a-Si0.72Ti0.25Ta0.03O2.015
functional: ML-r2SCAN meta-GGA
remark: a learned potential made the glass
estimated gap with tail states: 3.6 eV

Cs4Ga2S5 (P-1), neutral S vacancy, S-rich
functional: ML-r2SCAN+rVV10
E_f: 2.7 eV

amorphous Si96Mg4 oxynitride with 22% N
functional: ML-r2SCAN meta-GGA
remark: a learned potential made the glass
dielectric constant κ (static): 5.0

zirconium aluminum nitride Zr5Al3N (P-3, No. 147), (11-20) facet
functional: ML-r2SCAN meta-GGA
work function Φ: 4.2 eV

Ba2SrAl2P4 (C2/m), temperature: 300
functional: ML-r2SCAN+rVV10
direction-averaged phonon thermal conductivity of the isotopically pure crystal at 300 K from the Boltzmann transport equation with r2SCAN: 3 W m-1 K-1

sodium strontium oxide Na14Sr2O9 (P-3, No. 147)
functional: ML-r2SCAN meta-GGA
remark: without LO-TO splitting
maximum zone-center phonon frequency (no LO-TO splitting): 447 cm⁻¹

orthorhombic SrSnO3(010)/trigonal CaMg2As2(10-11) heterojunction, coincidence cell 2
functional: ML-r2SCAN+rVV10 with HSE06 band edges
VBM of SrSnO3 relative to CaMg2As2: -3.1 eV

silver indium aluminum oxide Ag2InAlO4 (Pnnm, No. 58)
functional: ML-r2SCAN, averaged at 300 K, over all directions
⟨mh*⟩: 1.8 m₀

rubidium hafnium nitride RbHf2N3 (I4/mmm, No. 139), (101) facet
functional: ML-GGA-PBEsol
ionization potential: 2.8 eV

Gd on BeTe(001)
functional: ML-r2SCAN meta-GGA
specific interfacial energy: -1.8 J/m^2

barium calcium niobium carbide BaCa3Nb4C8 (R-3m, No. 166)
functional: ML-r2SCAN meta-GGA
plasma energy: 2.8 eV

C6H3CsN2S6 (P-1)
functional: ML-r2SCAN+rVV10
bulk modulus B0: 13 GPa

CaU2Tl2PbO10 (P2_1/c, No. 14)
functional: ML-r2SCAN meta-GGA
electron effective mass: 21 m₀

cubic CoCr2O4(100)/cubic ZrO2(110) heterojunction
functional: ML-r2SCAN+rVV10 with HSE06 band edges
VBM of CoCr2O4 relative to ZrO2: 1.0 eV

Sr2OTe (P4/nmm, No. 129), nickel interstitial defect, Δμ at the growth limit of lowest defect ΔHf
functional: ML-r2SCAN+rVV10 with HSE06 band edges
remark: further charges may be stable
E_form (EF at midgap): 1.9 eV

Mo(110) on PdCoO2(01−12) (delafossite structure)
functional: ML-r2SCAN+rVV10
remark: this method failed a lab check
interface separation energy: 3.5 J/m^2

CaMn6Ge2 (C2/m)
functional: ML-r2SCAN meta-GGA
E_f: -0.2 eV per atom

PbZrxSn1−xO3 (x = 0.75)/NaSbO3 heterojunction, coherently strained to (001)-oriented NdScO3
functional: an ML model of a dielectric-dependent hybrid+SOC
remark: this method failed a lab check
CBM of NaSbO3 relative to PbZr0.75Sn0.25O3: -1.8 eV

palladium rhodium sulfide Pd2RhS4 (Imma, No. 74)
functional: ML-HSE06 hybrid DFT
estimated electronic band gap: 0.0 eV

a-Ag8B6Te86
functional: ML-r2SCAN+rVV10
remark: a learned potential made the glass
E: 23 GPa

Sr2CuZrSe5 (Cmc21)
functional: ML-r2SCAN+rVV10
estimated electronic band gap: 0.0 eV

lanthanum copper tin nitride LaCu2SnN (Cmcm, No. 63)
functional: ML-r2SCAN meta-GGA
plasma energy: 3.8 eV

Rb2Cu2PtS4 (C2/m)
functional: ML-r2SCAN meta-GGA
estimated electronic band gap: 0.1 eV

a-SiO2/a-HfO2 heterostructure with a ternary oxide interlayer of 75 cation% Nd and 25 cation% Al
functional: ML-r2SCAN meta-GGA
remark: a learned potential made the glass; this method failed a lab check; the HfO2 is largely crystalline
Vth shift: -0.46 V